{"formula": "Fd-3m Ge(111) on Fm-3m CrN(100)", "xc": "ML-r²SCAN+rVV10", "remark": "this method failed a lab check", "interface separation energy [J/m²]": 1.46}
{"formula": "Sn2MgSrO6", "sg": "R3, rhombohedral", "xc": "ML-r²SCANh", "εs": 10.7}
{"formula": "amorphous Ga7As6Sb20Te67", "xc": "an ML model of a learned potential", "dens. [g/cm^3]": 5.83}
{"formula": "MgCuAgSiTe4", "sg": "I-4, tetragonal", "case": "substitutional indium impurity at the magnesium site", "xc": "ML-hybrid DFT (HSE06)", "remark": "further charges may be stable", "trap level Et − Ev (+1/0) [eV]": 1.17}
{"formula": "ZnHf4N2(001) slab", "sg": "Cmcm, orthorhombic", "xc": "ML-DFT (r2SCAN)", "surface energy γ [J/m²]": 2.17}
{"formula": "amorphous Ge33Hf24Se43", "xc": "ML-r²SCAN+rVV10", "remark": "a learned potential made the glass", "dens. [g/cm^3]": 7.20}
{"formula": "CaWO4(112) (scheelite structure)/Pd(111) interface", "xc": "ML-r²SCAN+rVV10 with HSE06 band edges", "ΦBn [eV]": 2.00}
{"formula": "Al0.1875In0.8125P/In0.0625Al0.3125Ga0.625P, coherently strained to (001)-oriented GaAs", "xc": "ML-HSE06 with spin–orbit coupling", "remark": "this method failed a lab check", "barrier height for electrons going from In0.8125Al0.1875P to In0.0625Al0.3125Ga0.625P [eV]": -0.09}